| Compound | Theory | Remark | W_sep [J/m^2] |
|---|---|---|---|
| bilayer Ti2PS2 | ML-r2SCAN+rVV10 | this method failed a lab check | 0.371 |
| bilayer TaS2Cl2 | ML-r2SCAN+rVV10 | this method failed a lab check | 0.228 |
| bilayer ZrRhCl5 | ML-r2SCAN+rVV10 | this method failed a lab check | 0.206 |
| Ni2PTe2 bilayer | ML-r2SCAN+rVV10 | this method failed a lab check | 0.361 |